Rough figures, taken from calculations and perturbed at random

[approximate HSE06] C [Fd-3m], Ge on C's site next to interstitial C (remark: Ge_C–C_i(-2) may not be converged): binding energy when E_F lies at the conduction band's bottom = 3.06 eV